Machine-learning estimates for known or invented materials:

C32H16GeI2P8 in P-1 was studied in ML-r²SCAN+rVV10, where its conduction-band effective mass equals 3 mₑ.
Within ML-r²SCAN+rVV10, MgZrN2 in R-3m is found to have a conduction-band effective mass of 0.4 mₑ.
Within ML-r²SCAN+rVV10, Cu(NH3)CN in P3, #143 is found to have a conduction-band effective mass of 0.9 mₑ.
Within ML-DFT-r2SCAN, Sr2CaAl6O12 in R-3, #148 is found to have a conduction-band effective mass of 0.4 mₑ.
Within ML-r²SCAN+rVV10, Fr2Zn5Sn3As2P6 in Pbam is found to have a conduction-band effective mass of 0.15 mₑ.
Within ML-r²SCAN+rVV10, CsSc2CuSe4 in Cmcm, #63 is found to have a conduction-band effective mass of 0.8 mₑ.
Within ML-r²SCAN+rVV10, AuAlBr3Cl in P1, #1 is found to have a conduction-band effective mass of 0.5 mₑ.
PdCrS4 in C2/c, #15 was studied in ML-DFT-r2SCAN, where its conduction-band effective mass equals 1.5 mₑ.
C7H11Cl4Br2Sb in C2/c, #15 was studied in ML-r²SCAN+rVV10, where its conduction-band effective mass equals 3 mₑ.
CsCuSiS3 in P21, #4 was studied in ML-r²SCAN+rVV10, where its conduction-band effective mass equals 0.9 mₑ.
Rb2ReH9 in P-62m, #189 was studied in ML-DFT-r2SCAN, where its conduction-band effective mass equals 3 mₑ.
K2TlZrF6 in R-3, #148 was studied in ML-r²SCAN+U, where its conduction-band effective mass equals 1.0 mₑ.
Within ML-DFT-r2SCAN, Bi(TeSe3)F in P21/m, #11 is found to have a conduction-band effective mass of 0.3 mₑ.
PdCr(SO4)2 in C2/m was studied in ML-r²SCAN+U, where its conduction-band effective mass equals 4 mₑ.
Within ML-r²SCAN+U+rVV10, Tl2MoBr2Cl4 in I4/mmm is found to have a conduction-band effective mass of 1.7 mₑ.
Y2HfS5 in Pnma was studied in ML-DFT-r2SCAN, where its conduction-band effective mass equals 0.8 mₑ.